Formula; Functional; Remark; Predicted optical band gap (Tauc) [eV]
Ga0.57Se0.29Te0.14 glass; ML-r2SCAN with HSE06's shift; "a learned potential made the glass; this method failed a lab check"; 1.0
B0.62La0.29Si0.09Ox glass; ML-r2SCAN with HSE06's shift; "a learned potential made the glass; this method failed a lab check"; 6.6